Zr2TiN3 in Immm, (010) slab by ML-r²SCAN => electron work function 2.2 eV